# Machine-learning estimates for possibly hypothetical materials (not simulated directly)

Fm-3m KBr(100) on P2/c ScNbO4(010)
functional: ML-r2SCAN+rVV10
remark: this method failed a lab check
interfacial work of separation: 0.45 J/m²

C5H10 (P3121)
functional: ML-r2SCAN+rVV10
effective mass of electrons: 1.15 m_0

CuGe2SiAs4 (Fmm2)
functional: ML-r2SCAN meta-GGA
formation energy per atom: -0.01 eV atom⁻¹

Tl3Y–a-Al2O3 interface
functional: ML-r2SCAN meta-GGA
remark: a learned potential made the glass; this method failed a lab check
gate electrode EWF: 3.60 eV